These calculated values have been blurred a little, so none is exact

[approximate HSE06] monoclinic ZrO2 [P21/c], Ca on Zr's site next to Sc on Zr's site (remark: the host may rearrange around Ca_Zr–Sc_Zr(-1)): charge-state transition level (3-/1-) referenced to the VBM = 0.99 eV